Approximate values: calculated results with some random noise added.

[approximate r2SCAN+rVV10 with HSE06 band edges] The electron barrier for Cu(111) on a SrSnO3(001) substrate is 0.28 eV.
[approximate HSE06] The transition level below conduction band (0/-2) for Ga on Mg's site next to Li on Mg's site in MgO (Fm-3m) is 0.56 eV.
The approximate r2SCAN functional places the energy relative to the main interface site (in place of In, in the interior of In0.5Ga0.5As) for Mn substituting for Ga or In at the In0.5Ga0.5As/InP(001) interface (at a coverage of 1.43 × 10¹⁴ atoms cm⁻²) at 0.08 eV.
For a system consisting of BiOCl on PbO, the approximate r2SCAN+rVV10 with HSE06 band edges electron barrier from the lower sheet into the upper is -2.6 eV.
In approximate HSE06, the transition level below conduction band (+2/0) associated with O substituting for P adjacent to Te substituting for P in cubic GaP (remark: the host may rearrange around O_P–Te_P(0)) is about 0.95 eV.
[approximate HSE06] The binding energy (positive if they attract) (between neutral defects) for Al substituting for Hf adjacent to Al substituting for Hf in HfZrO4 (Pc, monoclinic, modeled as an ordered alloy) (remark: the host may rearrange around Al_Hf–Al_Hf(0)) is about 2.02 eV.
Question: For Be substituting for Si adjacent to Ti substituting for Si in 4H-SiC (P6_3mc, hexagonal), what is the binding energy (positive if they attract) (Be_Si(-2) + Ti_Si(0) → Be_Si–Ti_Si(-2)) in approximate r2SCAN? Answer: about 0.04 eV.
At the approximate r2SCAN level, the upper bound on the migration barrier (in all three dimensions) for Cr_i diffusion in wurtzite BeO (q=+3, unpaired electrons: 3) is 2.37 eV.
The approximate HSE06 functional places the binding energy (positive if they attract) (N_O(-1) + W_In(+2) → N_O–W_In(+1)) for N substituting for O adjacent to W substituting for In in InGaZnO4 (P2/m, monoclinic, modeled as an ordered alloy) at 1.92 eV.
Our approximate r2SCAN (VASP, relaxed) estimate of the shift of the electron barrier for the boron impurity occupying silicon site 2 in plane 4, surrounded by 4 Si, at an amorphous Co0.50Si0.50 contact on silicon (sample 1) is 0.48 eV.
At the approximate HSE06 level, the binding energy (positive if they attract) (Nb_Ti(+1) + Y_Ti(+1) → Nb_Ti–Y_Ti(+2)) for Nb on Ti's site next to Y on Ti's site in anatase TiO2 (I41/amd) (remark: the host may rearrange around Nb_Ti–Y_Ti(+2); the host may rearrange around Y_Ti(+1)) is about 0.20 eV.
Modelling Ga migration by the vacancy mechanism in TiN (Fm-3m, rock-salt, on Ti's site, paired with a vacancy of Ti) (remark: The lowest form has the vacancy as far from the guest as the definition allows, so they may repel, and be kept together only by the definition) with approximate r2SCAN, one finds that the migration barrier (in all three dimensions) is about 3.67 eV.
The value we adopt for the approximate r2SCAN+rVV10 work of separation of I4/m Zr5Te4(110) on Fm-3m Ir(100) is about 2.47 J/m².
The hole barrier from the first layer into the second obtained with approximate HSE06+SOC for the interface of In0.25Ga0.75As0.25Sb0.75 with GaSb (substrate: GaSb(001)) is about -0.12 eV.
System: vacancy-mediated Si diffusion on the Ti sublattice in anatase TiO2 (q=-4); functional: approximate HSE06; migration barrier (along [1 0 0]): 2.72 eV.
If you need the hole barrier from the lower sheet into the upper for a bilayer with MoO3 on top of Bi2Te3 (remark: unreliable, as it has next to no gap; this method failed a lab check: barrier for holes), approximate r2SCAN+rVV10 with HSE06 band edges gives 1.8 eV.
The approximate HSE06 number for the transition level below conduction band (-1/-2) of Lu substituting for Hf adjacent to interstitial F in m-HfO2 (remark: the host may rearrange around Lu_Hf–F_i(-1); Lu_Hf–F_i can rearrange into a lower defect) is about 4.41 eV.
Evaluating the lowest energy found relative to the nearest pair (charge +1, 3.73 Å apart) for Al substituting for Hf adjacent to an O monovacancy in baddeleyite-type HfO2 with approximate r2SCAN gives 1.00 eV.
